Surrogate-model predictions

Crystal & Functional & Remark & Work of separation [J/m²] \\
\hline
R-3m KErTe2(0001) on R-3m RbLuS2(10-14) & surrogate r2SCAN+rVV10 & - & 0.42 \\
Ta(110)–PtCoO$_{2}$(01$\bar{1}$2) interface & surrogate r2SCAN+rVV10 & this method has passed no lab check, and failed one on pairs that react & 4.24 \\